SmTi2P2 in I4/mmm
functional: ML-DFT (r2SCAN)
stiffness matrix element C13: 69 GPa

YAu2 in I4/mmm, tetragonal
functional: ML-DFT (r2SCAN)
stiffness matrix element C13: 77 GPa

Ru3Pt5 in Cmmm
functional: ML-DFT (r2SCAN)
stiffness matrix element C13: 210 GPa

Cu2AgGeSe4 in I-42m, tetragonal
functional: ML-DFT (r2SCAN)
stiffness matrix element C13: 59 GPa

NiBiO4 in I41md
functional: ML-r²SCAN+U
stiffness matrix element C13: 117 GPa

Ca3Tl2In6SeO16 in P21/c, monoclinic
functional: ML-DFT (r2SCAN)
stiffness matrix element C13: 75 GPa

Mg2Pd9Pt in P4/mmm, tetragonal
functional: ML-DFT (r2SCAN)
stiffness matrix element C13: 140 GPa

Ca2FeV2O8(OH) in P21/m, monoclinic
functional: ML-r²SCAN+U
stiffness matrix element C13: 63 GPa

CaGaSb in Cmcm, orthorhombic
functional: ML-DFT (r2SCAN)
stiffness matrix element C13: 25 GPa

BaMgCdAs2 in P3m1
functional: ML-DFT (r2SCAN)
stiffness matrix element C13: 26 GPa

CuAuGa in P-62m, hexagonal
functional: ML-DFT (r2SCAN)
stiffness matrix element C13: 111 GPa

Ca3V4FeIr2 in C2/m
functional: ML-DFT (r2SCAN)
stiffness matrix element C13: 51 GPa

Y3FeGaS7 in P63
functional: ML-DFT (r2SCAN)
stiffness matrix element C13: 47 GPa

CsPbCl4F2 in P21, monoclinic
functional: ML-r²SCAN+rVV10
stiffness matrix element C13: 8 GPa

Mo2O in Pbcn, orthorhombic
functional: ML-DFT (r2SCAN)
stiffness matrix element C13: 195 GPa

Y2Mg3Ta2NiN5 in P-42m, tetragonal
functional: ML-DFT (r2SCAN)
stiffness matrix element C13: 87 GPa

Hf2GaZn4 in Cmmm
functional: ML-DFT (r2SCAN)
stiffness matrix element C13: 80 GPa

Mg4HfIn7 in P-3m1, trigonal
functional: ML-DFT (r2SCAN)
stiffness matrix element C13: 40 GPa

CdAlSbS in Pca21, orthorhombic
functional: ML-r²SCAN+rVV10
stiffness matrix element C13: 38 GPa

La4Fe2Al5 in P2/m, monoclinic
functional: ML-DFT (r2SCAN)
stiffness matrix element C13: 39 GPa

Ca7Zr2SnIr7 in P63/mmc, hexagonal
functional: ML-DFT (r2SCAN)
stiffness matrix element C13: 64 GPa

Zr3NbCa2C2 in P3m1, trigonal
functional: ML-DFT (r2SCAN)
stiffness matrix element C13: 26 GPa

ordered Ba1.5Sr0.5Zn in P4mm, tetragonal
functional: ML-r²SCAN+rVV10
stiffness matrix element C13: 8 GPa

Ca3MnCo2F16 in P2, monoclinic
functional: ML-r²SCAN+U
stiffness matrix element C13: 41 GPa